Machine-learning estimates, not calculations

Within ML-estimated r2SCAN+rVV10, Fm$\bar{3}$m Pt (110) deposited on Pnma Pt$_3$Ge$_2$ (101) is found to have an ideal work of separation (W$_{sep}$) of 3.5 J/m^2.
Fm$\bar{3}$m VH$_2$ (111) deposited on Fd$\bar{3}$m LaMg$_2$ (111) was studied in ML-estimated r2SCAN+rVV10, where its ideal work of separation (W$_{sep}$) equals 2 J/m^2.
Within ML-estimated r2SCAN+rVV10, Cmmm Ta$_5$B$_6$ (010) deposited on Fm$\bar{3}$m ZrC (100) is found to have an ideal work of separation (W$_{sep}$) of 3.5 J/m^2.
Within ML-estimated r2SCAN+rVV10, Fd-3m C(111) on Cmc21 Ag5SbS4(010) is found to have an ideal work of separation (W$_{sep}$) of 2.2 J/m^2.
Within ML-estimated r2SCAN+rVV10, Fm$\bar{3}$m YB$_{12}$ (111) deposited on P6$_3$/mmc Ti$_3$AlC$_2$ (0001) is found to have an ideal work of separation (W$_{sep}$) of 8.2 J/m^2.
Pd (001) on FeB-type TiSi (210) was studied in ML-estimated r2SCAN+rVV10 (remark: this method has passed no lab check, and failed one on pairs that react), where its separation work equals 4.2 J/m^2.
Pm$\bar{3}$m MgPd (110) deposited on F$\bar{4}$3m AlP (110) was studied in ML-estimated r2SCAN+rVV10 (remark: this method failed a lab check: work of separation), where its ideal work of separation (W$_{sep}$) equals 1.7 J/m^2.
I4/mcm Mo$_2$B (101) deposited on P6$_3$/mmc Sr (10$\bar{1}$0) was studied in ML-estimated r2SCAN+rVV10, where its ideal work of separation (W$_{sep}$) equals 2.2 J/m^2.
Fd$\bar{3}$m ScNi$_2$ (111) deposited on P4/mmm Ca$_3$BN$_3$ (110) was studied in ML-estimated r2SCAN+rVV10 (remark: this method failed a lab check: work of separation), where its ideal work of separation (W$_{sep}$) equals 2.1 J/m^2.
Within ML-estimated r2SCAN+rVV10, Fd$\bar{3}$m ZrW$_2$ (111) deposited on R$\bar{3}$m Tl$_2$O (0001) (remark: this method failed a lab check: work of separation) is found to have an ideal work of separation (W$_{sep}$) of 1.6 J/m^2.
Within ML-estimated r2SCAN+rVV10, NiAl(110) on Sn-ended Zr2SnC(0001) (211 MAX structure) (remark: this method has passed no lab check, and failed one on pairs that react) is found to have a separation work of 2.3 J/m^2.
Within ML-estimated r2SCAN+rVV10, Pm$\bar{3}$m YAg (111) deposited on F$\bar{4}$3m SiC (110) (remark: this method failed a lab check: work of separation) is found to have an ideal work of separation (W$_{sep}$) of 2.8 J/m^2.
Within ML-estimated r2SCAN+rVV10, Pnma IrGe (011) deposited on P$\bar{3}$m1 SrMg$_2$Sb$_2$ (10$\bar{1}$1) (remark: this method failed a lab check: work of separation) is found to have an ideal work of separation (W$_{sep}$) of 1.4 J/m^2.
Within ML-estimated r2SCAN+rVV10, F$\bar{4}$3m ZnS (110) deposited on I4mm BaSrTi$_2$O$_6$ (110) [perovskite (100)] is found to have an ideal work of separation (W$_{sep}$) of 0.6 J/m^2.
Within ML-estimated r2SCAN+rVV10, Pm-3m LaMg(100) on I-42d ZnSiAs2(100) (remark: this method failed a lab check: work of separation) is found to have an ideal work of separation (W$_{sep}$) of 2.7 J/m^2.
P63mc MoN(11-20) on Pnma LaCrO3(110) was studied in ML-estimated r2SCAN+rVV10 (remark: this method failed a lab check: work of separation), where its ideal work of separation (W$_{sep}$) equals 2.5 J/m^2.
Pm$\bar{3}$m RbHgF$_3$ (110) deposited on P6$_3$mc BeO (11$\bar{2}$0) was studied in ML-estimated r2SCAN+rVV10, where its ideal work of separation (W$_{sep}$) equals 1.1 J/m^2.
Hf2N2S(0001) grown on Cu2ZnGeS4(001) was studied in ML-estimated r2SCAN+rVV10, where its ideal work of separation (W$_{sep}$) equals 0.8 J/m^2.
Within ML-estimated r2SCAN+rVV10, Fm$\bar{3}$m InTe (110) deposited on I4/m Ti$_5$Te$_4$ (110) is found to have an ideal work of separation (W$_{sep}$) of 0.6 J/m^2.
Cmc21 WP2(010) on F-43m InSb(100) was studied in ML-estimated r2SCAN+rVV10 (remark: this method failed a lab check: work of separation), where its ideal work of separation (W$_{sep}$) equals 0.9 J/m^2.
Fm$\bar{3}$m Cu (111) deposited on Amm2 BaTiO$_3$ (100) was studied in ML-estimated r2SCAN+rVV10 (remark: this method failed a lab check: work of separation), where its ideal work of separation (W$_{sep}$) equals 1.2 J/m^2.
Ru(0001) grown on Rb2PtCl6(111) was studied in ML-estimated r2SCAN+rVV10 (remark: this method failed a lab check: work of separation), where its ideal work of separation (W$_{sep}$) equals 0.9 J/m^2.
Cr (110) on fluorite-type BaF$_2$ (111) was studied in ML-estimated r2SCAN+rVV10 (remark: this method failed a lab check: a work of adhesion's change between two substrates), where its separation work equals 0.7 J/m^2.
Within ML-estimated r2SCAN+rVV10, Cmcm Hf3AlN(021) on P63/mmc BN(0001) (remark: this method failed a lab check: work of separation) is found to have an ideal work of separation (W$_{sep}$) of 0.4 J/m^2.